ML-r2SCAN+rVV10 predicts that monoclinic C₇H₁₇NaO₁₀ (P2₁) has a highest lattice vibrational frequency of 3494 cm-1.
ML-r2SCAN+rVV10 predicts that Ag2(PH3)4SO4 (P-421c) has a highest lattice vibrational frequency of 2878 cm-1.
ML-r2SCAN predicts that tetragonal AgF₆KRb₂ (I4/m) has a highest lattice vibrational frequency of 519 cm-1.
ML-r2SCAN+rVV10 gives monoclinic Ag₂Mn₆Te₂₆V₅ (C2/m) a highest lattice vibrational frequency of 236 cm-1.
ML-r2SCAN gives monoclinic AgCaScTe₃ (P2₁/m) a highest lattice vibrational frequency of 241 cm-1.
ML-r2SCAN predicts that tetragonal Pd₅SZn (P4/mmm) has a highest lattice vibrational frequency of 312 cm-1.
ML-r2SCAN gives AlWO5 (P-1) a highest lattice vibrational frequency of 1064 cm-1.
ML-r2SCAN gives orthorhombic LaLiN₈V₄ (Pnma) a highest lattice vibrational frequency of 1029 cm-1.
ML-r2SCAN predicts that orthorhombic BaCaCu₂O₄ (Amm2) has a highest lattice vibrational frequency of 640 cm-1.
ML-r2SCAN gives monoclinic Ca₉Co₂CrN₉ (C2/m) a highest lattice vibrational frequency of 831 cm-1.
ML-r2SCAN predicts that monoclinic O₄TaY (P2/c) has a highest lattice vibrational frequency of 845 cm-1.
ML-r2SCAN gives triclinic Al₃Ca₃O₁₄SbSi₂ (P1̄) a highest lattice vibrational frequency of 1066 cm-1.